NiAl(110)/monolayer InSe by ML-r²SCAN+rVV10 => unrelaxed W_sep 0.37 J/m^2
ZrSiTe/monolayer PtSe2 by ML-r²SCAN+rVV10 => unrelaxed W_sep 0.27 J/m^2
PtTe/monolayer ZrNCl by ML-r²SCAN+rVV10 => unrelaxed W_sep 0.23 J/m^2
Pd(100)/monolayer SnS by ML-r²SCAN+rVV10 => unrelaxed W_sep 2.48 J/m^2
NiSi2(110)/monolayer HfS2 by ML-r²SCAN+rVV10 => unrelaxed W_sep 0.36 J/m^2
Mg(10-10)/monolayer Bi2Se3 by ML-r²SCAN+rVV10 => unrelaxed W_sep 1.86 J/m^2
Ir(100)/monolayer GaTe by ML-r²SCAN+rVV10 => unrelaxed W_sep 1.63 J/m^2
Mg(0001)/monolayer ZrSe2 by ML-r²SCAN+rVV10 => unrelaxed W_sep 0.76 J/m^2
monolayer SnO on Co(10-10) by ML-r²SCAN+rVV10 => unrelaxed W_sep 1.62 J/m^2
WSi2(110)/monolayer GaS by ML-r²SCAN+rVV10 => unrelaxed W_sep 0.63 J/m^2
monolayer MoSe2 on Y(10-10) by ML-r²SCAN+rVV10 => unrelaxed W_sep 2.23 J/m^2
monolayer ZrNCl on TaS2 by ML-r²SCAN+rVV10 => unrelaxed W_sep 0.24 J/m^2
Ru(10-10)/monolayer WSi2N4 by ML-r²SCAN+rVV10 => unrelaxed W_sep 0.61 J/m^2
Au(110)/monolayer BiOBr by ML-r²SCAN+rVV10 => unrelaxed W_sep 0.45 J/m^2
TaC(100)/monolayer ZrNCl by ML-r²SCAN+rVV10 => unrelaxed W_sep 0.70 J/m^2
TiC(100)/monolayer MoS2 by ML-r²SCAN+rVV10 => unrelaxed W_sep 0.47 J/m^2
ZrSiTe/monolayer ZrS2 by ML-r²SCAN+rVV10 => unrelaxed W_sep 0.26 J/m^2
TaC(100)/monolayer WSi2N4 by ML-r²SCAN+rVV10 => unrelaxed W_sep 0.44 J/m^2
Y(0001)/monolayer Bi2Te3 by ML-r²SCAN+rVV10 => unrelaxed W_sep 3.52 J/m^2
Ir(110)/monolayer phosphorene by ML-r²SCAN+rVV10 => unrelaxed W_sep 5.05 J/m^2
PtTe2/monolayer SnSe by ML-r²SCAN+rVV10 => unrelaxed W_sep 0.39 J/m^2
CuZn(110)/monolayer Bi2Se3 by ML-r²SCAN+rVV10 => unrelaxed W_sep 1.03 J/m^2
NiSi2(111)/monolayer ZrSe3 by ML-r²SCAN+rVV10 => unrelaxed W_sep 0.99 J/m^2
monolayer GaS on NiTe2 by ML-r²SCAN+rVV10 => unrelaxed W_sep 0.24 J/m^2
NiSi2(111)/monolayer ZrNCl by ML-r²SCAN+rVV10 => unrelaxed W_sep 0.27 J/m^2
Au(110)/monolayer Bi2Se3 by ML-r²SCAN+rVV10 => unrelaxed W_sep 0.82 J/m^2
PdBi2/monolayer antimonene by ML-r²SCAN+rVV10 => unrelaxed W_sep 0.35 J/m^2
monolayer MoSe2 on VSe2 by ML-r²SCAN+rVV10 => unrelaxed W_sep 0.32 J/m^2
Pb(111)/monolayer antimonene by ML-r²SCAN+rVV10 => unrelaxed W_sep 0.42 J/m^2
NiTe2/monolayer SnSe2 by ML-r²SCAN+rVV10 => unrelaxed W_sep 0.32 J/m^2
Pb(100)/monolayer antimonene by ML-r²SCAN+rVV10 => unrelaxed W_sep 0.38 J/m^2
AuIn2(111)/monolayer SnSe by ML-r²SCAN+rVV10 => unrelaxed W_sep 0.64 J/m^2